# Output of a DFT surrogate for possibly hypothetical materials (not calculations)

[ML-r2SCAN] Rb6PtSn (space group Amm2): predicted band gap = 0.00 eV
[ML-r2SCAN] Fe3TcO8 (space group C2): predicted band gap = 0.48 eV
[ML-r2SCAN] Nb3MoN6 (space group Pmc21): predicted band gap = 0.00 eV
[ML-r2SCAN+rVV10] Rh2ZnSi (space group Fm-3m): predicted band gap = 0.00 eV